1. PdBi2 on a gallium nitride (0001) substrate: ML-r2SCAN with HSE06 band edges (remark: this method failed a lab check) Schottky barrier height for electrons 0.7 eV
2. niobium nitride (100)/1L germanium monosulfide junction: ML-r2SCAN+rVV10 rigid work of separation 1.7 J/m^2
3. amorphous SiO2/HfO2 with an oxide layer of 50% Mo and 50% Na: ML-r²SCAN (remark: a learned potential made the glass; this method failed a lab check; the HfO2 is largely crystalline) ΔVt -1.09 V
4. Be4 Mg1 S3 Se3 (P2_1), S-on-Se antisite defect: ML-HSE06 (remark: further charges may be stable) (0/+1) defect level above the top of the valence band 0.1 eV